{"compound": "KNd2ReO6", "space_group": "P21/c", "method": "ML-DFT-HSE06", "clamped-ion dielectric permittivity ε(∞)": 4.2}
{"compound": "AlLiO2", "space_group": "I-42d, tetragonal", "method": "ML-DFT-r2SCAN", "clamped-ion dielectric permittivity ε(∞)": 2.6}
{"compound": "Rb2KAcCl6", "space_group": "P21/c", "method": "ML-DFT-r2SCAN", "clamped-ion dielectric permittivity ε(∞)": 2.4}
{"compound": "CaNiC2O6", "space_group": "R-3, rhombohedral", "method": "ML-r2SCAN+U and HSE06", "clamped-ion dielectric permittivity ε(∞)": 2.9}
{"compound": "VZrGaBi2O9", "space_group": "Cm, monoclinic", "method": "ML-DFT-r2SCAN", "clamped-ion dielectric permittivity ε(∞)": 5.2}
{"compound": "Ag2HgSe2", "space_group": "I41/amd, tetragonal", "method": "ML-DFT-r2SCAN", "r2SCAN electronic dielectric constant": 9}
{"compound": "YCa2SbO6", "space_group": "P21/c, monoclinic", "method": "ML-DFT-r2SCAN", "clamped-ion dielectric permittivity ε(∞)": 3.7}
{"compound": "ScAl(PO4)2", "space_group": "P-3", "method": "ML-DFT-HSE06", "clamped-ion dielectric permittivity ε(∞)": 2.8}
{"compound": "BrOF8As", "space_group": "Pna21, orthorhombic", "method": "ML-DFT-HSE06", "clamped-ion dielectric permittivity ε(∞)": 2.2}
{"compound": "WSn10Mg8O31", "space_group": "R3, rhombohedral", "method": "ML-DFT-HSE06", "clamped-ion dielectric permittivity ε(∞)": 3.7}
{"compound": "NpLiCsSe3", "space_group": "Cmcm, orthorhombic", "method": "ML-r2SCAN and r2SCAN+rVV10", "clamped-ion dielectric permittivity ε(∞)": 5.6}
{"compound": "NbInCaO5", "space_group": "P21/c, monoclinic", "method": "ML-DFT-r2SCAN", "clamped-ion dielectric permittivity ε(∞)": 4.1}
{"compound": "PdK2O3", "space_group": "C2/m, monoclinic", "method": "ML-DFT-r2SCAN", "clamped-ion dielectric permittivity ε(∞)": 5.3}
{"compound": "HfHo2S5", "space_group": "Pnma, orthorhombic", "method": "ML-DFT-r2SCAN", "clamped-ion dielectric permittivity ε(∞)": 7.9}
{"compound": "BaTaNbO6", "space_group": "R3", "method": "ML-DFT-r2SCAN", "r2SCAN electronic dielectric constant": 4.0}
{"compound": "Ga8S5(BS4)(BS3)3", "space_group": "Cm", "method": "ML-DFT-r2SCAN", "r2SCAN electronic dielectric constant": 5.2}